# Values estimated by a neural network for real and hypothetical materials (not simulated directly)

| Compound | Space group | Functional | Result |
|---|---|---|---|
| monoclinic FeAsS4 | No. 14 | ML-r2SCAN+U | electron band mass 4.9 m_0 |
| tetragonal TiTa4Mg4 (110) surface | No. 139 | ML-DFT (r2SCAN) | surface formation energy 1.43 J/m² |
| rhombohedral YBiB6O12 | No. 155 | ML-r2SCAN+rVV10 | mh 2.24 m_0 |
| triclinic Sb6H15Br2N | No. 2 | ML-r2SCAN+rVV10 | mh 1.81 m_0 |